Estimates from a network trained on simulations

We ran ML-DFT-r2SCAN on CaMnAl4 (Cm) and found that its plasma frequency ωp is 2.77 eV.
When Fe3Ir3Ga2 intermetallic (No. 47) is calculated with ML-DFT-r2SCAN, the plasma frequency ωp is 3.43 eV.
When Ti3MnZn8Cu4 intermetallic (No. 65) is calculated with ML-DFT-r2SCAN, the plasma frequency ωp is 3.00 eV.
When Mg8VCrIr3Rh3 (No. 10) is calculated with ML-DFT-r2SCAN, the plasma frequency ωp is 3.07 eV.
When NbMo2Al (P4122) is calculated with ML-DFT-r2SCAN, the plasma frequency ωp is 2.39 eV.
We ran ML-DFT-r2SCAN on RhTa2Zn5 intermetallic (No. 139) and found that its plasma frequency ωp is 4.43 eV.
We ran ML-DFT-r2SCAN on RuAuZn2 intermetallic (No. 123) and found that its plasma frequency ωp is 5.07 eV.
When Sc2TiGa13Co intermetallic (No. 160) is calculated with ML-DFT-r2SCAN, the plasma frequency ωp is 3.73 eV.
We ran ML-DFT-r2SCAN on Ca3Pd4Al7 intermetallic (No. 12) and found that its plasma frequency ωp is 3.93 eV.
We ran ML-DFT-r2SCAN on SrZnSn2Pd4 (P4/mbm) and found that its plasma frequency ωp is 5.02 eV.
We ran ML-DFT-r2SCAN on Hf2Rh5Pt intermetallic (No. 55) and found that its plasma frequency ωp is 5.05 eV.
We ran ML-DFT-r2SCAN on TaNi6Ga (P4/mmm) and found that its plasma frequency ωp is 2.17 eV.
When Si6CuGa (P4/mmm) is calculated with ML-DFT-r2SCAN, the plasma frequency ωp is 4.23 eV.
We ran ML-DFT-r2SCAN on Mg2CuAg3 (Pmm2) and found that its plasma frequency ωp is 7.69 eV.
When Zr5YBi6 intermetallic (No. 166) is calculated with ML-r²SCAN+rVV10, the plasma frequency ωp is 3.18 eV.
We ran ML-DFT-r2SCAN on barium lithium indium sulfide (BaLi2InS4) (No. 23) and found that its plasma frequency ωp is 1.72 eV.